Surrogate-model predictions

Calculations on Pm-3m PrMg(100) on P63/mmc Tm(10-10) with estimated r2SCAN+rVV10 yield a work of separation of 1.94 J/m². Calculations on tetragonal FePt(101)/cubic CoAl(100) with estimated r2SCAN+rVV10 yield a work of separation of 4.44 J/m². With estimated r2SCAN+rVV10, we obtain for Tl(0001) on ZnAl2O4(001) (spinel structure) (remark: this method failed a lab check: a work of adhesion's change between two substrates) a work of separation of 0.47 J/m². With estimated r2SCAN+rVV10, we obtain for WC-type MoP(10-10)/tetragonal CuAl2(101) a work of separation of 2.12 J/m². With estimated r2SCAN+rVV10, we obtain for I4/mmm Ba2ZrS4(001) on Fm-3m RbBr(110) a work of separation of 0.34 J/m². Calculations on cubic HfB12(110)/hexagonal LaGa2(10-12) with estimated r2SCAN+rVV10 yield a work of separation of 3.02 J/m². With estimated r2SCAN+rVV10, we obtain for cubic ZnAl2O4(110)/tetragonal AlInAs2(100) [zincblende (110)] a work of separation of 1.68 J/m². With estimated r2SCAN+rVV10, we obtain for A-type Nd2O3(0001)/CaFe2O4-type SrIn2O4(001) a work of separation of 1.51 J/m². With estimated r2SCAN+rVV10, we obtain for cubic Ir3Ge7(100)/orthorhombic YCuS2(100) (remark: this method failed a lab check: work of separation) a work of separation of 0.98 J/m². Calculations on cubic NbC(100)/A15 Nb3Au(100) with estimated r2SCAN+rVV10 yield a work of separation of 3.24 J/m². With estimated r2SCAN+rVV10, we obtain for P-62m Pd2Ge(10-10) on Pm-3n Nb3Au(110) a work of separation of 3.98 J/m². Calculations on a film of Fe(110) on matlockite-type LaOCl(001) with estimated r2SCAN+rVV10 (remark: this method failed a lab check: a work of adhesion's change between two substrates) yield a work of separation of 0.69 J/m². Calculations on Pm-3m ScRh3(111) on I4/mmm Li2CN2(101) with estimated r2SCAN+rVV10 (remark: this method failed a lab check: work of separation) yield a work of separation of 0.96 J/m². With estimated r2SCAN+rVV10, we obtain for Sr(111) on YVO4(100) (zircon structure) (remark: this method failed a lab check: a work of adhesion's change between two substrates) a work of separation of 1.34 J/m². Calculations on tetragonal Ta5Ge3(101)/tetragonal Ti3Ge(101) with estimated r2SCAN+rVV10 yield a work of separation of 4.05 J/m². With estimated r2SCAN+rVV10, we obtain for fcc Pb(111)/fcc Rh(111) a work of separation of 2.83 J/m². With estimated r2SCAN+rVV10, we obtain for orthorhombic YGe(010)/fcc Pt(110) a work of separation of 4.61 J/m². Calculations on Heusler Co2MnSn(111)/tetragonal Hf2Si(211) with estimated r2SCAN+rVV10 yield a work of separation of 4.45 J/m². Calculations on Os(0001) on SrF2(111) (fluorite structure) with estimated r2SCAN+rVV10 (remark: this method failed a lab check: a work of adhesion's change between two substrates) yield a work of separation of 0.56 J/m². With estimated r2SCAN+rVV10, we obtain for orthorhombic TiGe2(010)/cubic LaB6(111) a work of separation of 1.62 J/m². With estimated r2SCAN+rVV10, we obtain for P21/c MoO2(10-1) on I4/mcm TiSb2(110) a work of separation of 2.31 J/m². Calculations on tetragonal AgAlS2(110)/trigonal HfS2(0001) with estimated r2SCAN+rVV10 yield a work of separation of 0.21 J/m². With estimated r2SCAN+rVV10, we obtain for Pm-3m MgAu(111) on Pm-3m MgPd(110) a work of separation of 2.1 J/m². With estimated r2SCAN+rVV10, we obtain for orthorhombic V6Si5(011)/C49 ZrSi2(021) a work of separation of 2.8 J/m².